Calculated results with some random noise added

| Formula | Symmetry | System | Functional | Remark | Result |
|---|---|---|---|---|---|
| α-quartz silicon dioxide | - | vacancy-assisted diffusion of substitutional C on O sites, q = -2 | approximate r²SCAN | The r2SCAN search in the smaller supercell gave a path whose top lies 0.4 eV above this path's highest saddle in that same cell; In r2SCAN a form with the empty site further from the guest, or the host further rearranged, lies up to 0.8 eV below the lowest compact form; The r2SCAN search in 72 sites also met a path whose top is at only about 4.2 eV; The lowest form's or the saddle's largest moves, in the smaller cell and then in HSE06, add up to over 0.8 Å, so HSE06's value is less sure | migration energy along [0 0 1] 4.29 eV |
| 4H-SiC | P63mc | O on C's site next to a vacancy of C | approximate HSE | - | trap level Et − Ev (+/0) 1.53 eV |
| monoclinic IGZO | P2/m, no. 10 | Ga(Zn)-Al(Zn) pair, ordered arrangement of the alloy atoms | approximate HSE | - | pair binding energy (positive if bound) for neutral pair from neutral constituents -0.32 eV |
| wurtzite gallium(III) nitride | P63mc, no. 186 | N(i)-As(N) pair | approximate HSE | - | pair binding energy (positive if bound) for (As(N)–N(i))⁰ from As(N)⁰ + N(i)⁰ 0 eV |
| diamond cubic silicon | - | N(Si)-Al(Si) pair | approximate HSE | at or just beyond a band edge in HSE06 | trap level Et − Ev (-/2-) 1.23 eV |
| BAs | F-43m | Mo migration by the interstitial mechanism, zinc-blende, charge +1, unpaired electrons: 1 | approximate r²SCAN | If the spin changes on the way, to 3 unpaired electrons, the barrier in r2SCAN could be as low as 3.10 eV; If the spin changes on the way, to 3 unpaired electrons, the barrier in HSE06 could be as low as 3.05 eV | Em (3D) 3.17 eV |
| monoclinic hafnium dioxide | - | Vac(O)-N(O) pair | approximate HSE | the host may rearrange around N_O–v_O(+7); N_O–v_O(+7) may not be converged; N_O(+5) may not be converged | pair binding energy (positive if bound) for (N(O)–Vac(O))⁷⁺ from N(O)⁵⁺ + Vac(O)²⁺ -1.26 eV |
| alpha-aluminium oxide | - | H(i)-C(O) pair | approximate HSE | - | pair binding energy (positive if bound) for (C(O)–H(i))⁰ from C(O)⁻ + H(i)⁺ 2.64 eV |
| monoclinic ZrO2 | P21/c | C on O's site next to N on O's site | approximate HSE | a level of C_O–N_O may be missing | pair binding energy (positive if bound) for neutral pair from neutral constituents 3.45 eV |
| bixbyite indium sesquioxide | - | Zr(In)-Si(In) pair | approximate HSE | - | pair binding energy (positive if bound) for Fermi level at the host's own trapped hole's level -0.11 eV |
| tetragonal SrTiO3 | I4/mcm | F on O's site next to interstitial H | approximate HSE | sensitive to the host's soft mode; the perfect host can distort, which the reference lacks | pair binding energy (positive if bound) for neutral pair from neutral constituents -0.1 eV |
| wurtzite zinc(II) oxide | - | vacancy-assisted diffusion of substitutional Na on Zn sites, q = -3 | approximate HSE | The guest and the vacancy have formal charges of one sign, so they may repel, and be kept together only by the definition | ΔEm for migration in the (0 0 1) plane 1.18 eV |
| CuAu-type InGaAs2 | - | Vac(In)-Vac(As) pair, ordered arrangement of the alloy atoms | approximate HSE | v_In can rearrange into a lower defect | pair binding energy (positive if bound) for (Vac(As)–Vac(In))⁺ from Vac(As)⁺ + Vac(In)⁰ 1.93 eV |
| cubic yttrium(III) oxide | Ia-3, no. 206 | N(O)-Ge(Y) pair | approximate HSE | - | pair binding energy (positive if bound) for neutral pair from neutral constituents 3.24 eV |
| MgO | Fm-3m | Ca migration by the vacancy mechanism, rock-salt, on Mg's site, paired with a vacancy of Mg, charge -2 | approximate HSE | - | Em (3D) 2.46 eV |
| rutile (titania) | - | Vac(Ti)-Nb(Ti) pair | approximate HSE | sensitive to the host's soft mode | pair binding energy (positive if bound) for Fermi level in the middle of the gap 0.18 eV |
| rutile stannic oxide | - | N(O)-In(Sn) pair | approximate HSE | at or just beyond a band edge in HSE06 | trap level Et − Ev (-/2-) 3.11 eV |
| hexagonal La2O3 | P-3m1 | Zr on La's site next to interstitial O | approximate HSE | - | pair binding energy (positive if bound) for (Zr(La)–O(i))²⁺ from Zr(La)⁺ + O(i)⁺ 0.09 eV |
| β-gallia | - | Zr(Ga)-Li(Ga) pair | approximate HSE | - | trap level Et − Ev (0/-) 1.24 eV |
| α-stannous oxide | P4/nmm, no. 129 | H(i)-K(Sn) pair | approximate HSE | - | pair binding energy (positive if bound) for (K(Sn)–H(i))⁰ from K(Sn)⁻ + H(i)⁺ 0.75 eV |
| ordered ferroelectric HZO | - | Br(i) migration, q = -1 | approximate r²SCAN | In r2SCAN a form with the displaced host atom further from the guest, or the host further rearranged, lies up to 0.6 eV below the lowest compact form | migration energy along [1 0 0] 1.47 eV |
| hafnon (hafnium orthosilicate) | - | H(i)-P(Si) pair | approximate HSE | some electrons of P_Si–H_i(-4) may be the host's own; some electrons of P_Si(-3) may be the host's own | pair binding energy (positive if bound) for (P(Si)–H(i))⁴⁻ from P(Si)³⁻ + H(i)⁻ -0.35 eV |
| zinc-blende cadmium telluride | - | vacancy-assisted diffusion of substitutional P on Te sites, q = +1 | approximate HSE | - | Em (3D) 2.57 eV |
| zinc-blende gallium(III) arsenide | - | Mg(Ga)-C(As) pair | approximate HSE | - | pair binding energy (positive if bound) for neutral pair from neutral constituents -0.08 eV |
| fluorite-type calcium fluoride | - | Zn(i) migration, q = 0 | approximate r²SCAN | - | Em (3D) 0.8 eV |
| zinc-blende indium(III) phosphide | F-43m, no. 216 | Zn(In)-Zn(In) pair | approximate HSE | - | pair binding energy (positive if bound) for Fermi level at the conduction band minimum -0.34 eV |
| wurtzite aluminum nitride | P63mc, no. 186 | Vac(N)-B(Al) pair | approximate HSE | B_Al–v_N(-3) can rearrange into a lower defect; B_Al–v_N can rearrange into a lower defect | trap level Et − Ev (-/3-) 5.5 eV |
| zircon (ZrSiO4) | - | H(i)-Vac(Zr) pair | approximate HSE | - | pair binding energy (positive if bound) for (Vac(Zr)–H(i))⁻ from Vac(Zr)²⁻ + H(i)⁺ 2.49 eV |
| sinoite (disilicon dinitride oxide) | - | Vac(N)-F(O) pair | approximate HSE | F_O–v_N(+4) may not be converged; F_O–v_N can rearrange into a lower defect; at or just beyond a band edge in HSE06 | trap level Et − Ev (4+/2+) 0.16 eV |
| β-silicon nitride | - | Mg(i) migration, q = +2 | approximate HSE | - | migration energy along [0 0 1] 0.27 eV |
| 2H-molybdenum(IV) sulfide | - | Vac(Mo)-Re(Mo) pair | approximate HSE | the donor level of Re_Mo is probably too deep; v_Mo(-3) may not be converged | pair binding energy (positive if bound) for Fermi level at the conduction band minimum 1.05 eV |
| ZnSe | F-43m | W migration by the interstitial mechanism, zinc-blende, charge +3, unpaired electrons: 3 | approximate HSE | - | Em (3D) 1.41 eV |